Calculated results with some random noise added

approximate r2SCAN run on hexagonal La2O3, interstitial molybdenum (Mo_i) diffusion, +2 charge state (remark: The lowest form's or the saddle's largest moves, in the smaller cell and then in HSE06, add up to over 0.8 Å, so HSE06's value is less sure; If the spin changes on the way, to 2 unpaired electrons, the barrier in r2SCAN could be as low as 2.43 eV; If the spin changes on the way, to 2 unpaired electrons, the barrier in HSE06 could be as low as 2.43 eV) finished: migration barrier within the (0 0 1) plane = 3.06 eV
approximate HSE06 run on c-In2O3, carbon–silicon defect pair (C_O–Si_In) (remark: C_O–Si_In(+3) has rearranged away from the named sites) finished: E_bind (positive if bound) for neutral defects = 0.89 eV
approximate r2SCAN run on diamond-cubic C, interstitial sodium (Na_i) diffusion, +1 charge state finished: E_mig for 3D diffusion = 2.03 eV
approximate HSE06 run on monoclinic HfO2 (P21/c), Lu on Hf's site next to Y on Hf's site finished: E(2−/0) - E_VBM = 0.85 eV
approximate r2SCAN run on TiO2 (P42/mnm), Y migration by the vacancy mechanism, rutile, on Ti's site, paired with a vacancy of Ti, charge -5 (remark: The guest and the vacancy have formal charges of one sign, so they may repel, and be kept together only by the definition) finished: migration energy (E_m) parallel to [0 0 1] = 1.31 eV
approximate HSE06 run on wurtzite GaN (P6_3mc), zinc–gallium defect pair (Zn_Ga–Ga_i) (remark: Zn_Ga–Ga_i(+2) has rearranged away from the named sites) finished: E_bind (positive if bound) for Fermi level at the valence band maximum = 2.91 eV
approximate HSE06 run on monoclinic ZrO2 (P21/c), Ca on Zr's site next to Nb on Zr's site (remark: the host may rearrange around Ca_Zr–Nb_Zr(+1); the host may rearrange around Ca_Zr(0)) finished: E_bind (positive if bound) for (Ca_Zr-Nb_Zr)^{1+} formed from Ca_Zr^{0} + Nb_Zr^{1+} = 0.44 eV
approximate HSE06 run on Ge-I, gallium–lithium defect pair (Ga_Ge–Li_i) finished: E_bind (positive if bound) for neutral defects = 1.25 eV
approximate HSE06 run on zinc-blende InP, nitrogen–vacancy defect pair (N_P–Va_P) finished: E_bind (positive if bound) for (N_P-Va_P)^{3+} formed from N_P^{0} + Va_P^{3+} = 0.21 eV
approximate HSE06 run on zinc-blende BN, interstitial arsenic (As_i) diffusion, +5 charge state (remark: In r2SCAN a form with the displaced host atom further from the guest, or the host further rearranged, lies up to 1.0 eV below the lowest compact form) finished: E_mig for 3D diffusion = 7.58 eV
approximate HSE06 run on zinc-blende GaP (F-43m), Mg on Ga's site next to Te on P's site finished: E_bind (positive if bound) for (Mg_Ga-Te_P)^{0} formed from Mg_Ga^{1-} + Te_P^{1+} = 0.33 eV
approximate HSE06 run on zinc-blende Si0.5Ge0.5 (F-43m), arsenic–phosphorus defect pair (As_Si–P_Ge), ordered alloy structure (remark: As_Si–P_Ge can rearrange into a lower defect) finished: E_bind (positive if bound) for neutral defects = 0.89 eV
approximate HSE06 run on wurtzite BeO, oxygen divacancy (Va_O–Va_O) finished: E_bind (positive if bound) for (Va_O-Va_O)^{1-} formed from Va_O^{1-} + Va_O^{0} = 0.94 eV
approximate HSE06 run on zinc-blende ZnS, vacant zinc site finished: E(2−/0) - E_VBM = 1.03 eV
approximate HSE06 run on diamond cubic Si (Fd-3m), substitutional silver impurity finished: E_CBM - E(2−/1−) = -0.23 eV
approximate HSE06 run on 4H-SiC (P63mc), B on Si's site next to Be on Si's site finished: E(1−/0) - E_VBM = 0.37 eV